Estimates, from a fitted model

# ML-estimated heat of formation [eV/atom]; ML-estimated melting point [kelvin]; ML-estimated volume per atom [Å³/atom]; ML-estimated Debye temperature [K]; ML-estimated total thermal conductivity [W/mK]
Cs2H9Re -0.24 580 15.62 160 1.44
NiO2PSe (C2/m, #12) -1.21 1100 15.03 270 5.2
As4Se5 -0.15 600 26.7 170 1.25
cerium monocarbide -0.47 2100 18.91 290 10.6
MgO2Pd (R-3m, #166) -1.82 1900 10.81 510 33.6
FeGa2 -0.16 1100 13.72 400 3.23
Ca2CsP4Sb -0.79 1200 27.5 260 1.25
Co4Ge5 -0.18 1200 13.62 400 12.9
GaMoSi (Cmcm, #63) -0.35 1700 14.40 520 14.3
GeTa2 -0.38 2500 16.66 350 13.6
Bi10O12(SO4)3 -1.42 1200 14.80 240 1.12
LiSeH -0.73 610 17.91 220 3.58
AgCsS -0.83 940 31.8 130 0.61
CoO4Ta -2.32 2000 10.87 500 5.3
Lu2O6Zn (P42/mnm, #136) -2.56 1800 12.06 380 3.78
Nb3O12Tm2Y -3.44 2000 12.20 440 2.50
Al2S7Sn2 -0.85 1000 23.9 250 1.47
Ca2O3 (P21/c, #14) -2.67 1800 13.26 550 5.6
Pt2LaIn -0.89 1800 21.8 200 20.2
Ru2Yb -0.26 1800 17.28 230 13.7
Cu0.92Ni0.1035Co1.9665S4 -0.51 1300 15.22 360 5.3
Ni2ScZr (Fm-3m, #225) -0.45 1500 16.01 300 17.7
O7Pt2Sm2 -2.21 2000 12.45 410 5.7
SrV2O4 -2.82 2200 11.70 510 4.75